Machine-learning estimates, not calculations

[ML-r2SCAN+rVV10] Bi(0001) on PtCoO2(01−12) (delafossite structure) (remark: this method has passed no lab check, and failed one on pairs that react): W_sep = 0.88 J m⁻²
[ML-r2SCAN+rVV10] F-43m CdSe(100) on I-42d AgAlSe2(101): W_sep = 0.87 J m⁻²
[ML-r2SCAN+rVV10] Ba (110)/CaTiO3 (100) interface (remark: this method failed a lab check: a work of adhesion's change between two substrates): W_sep = 1.03 J m⁻²
[ML-r2SCAN+rVV10] cubic ScAl3 (110)/L12 ThRh3 (110) junction: W_sep = 5.31 J m⁻²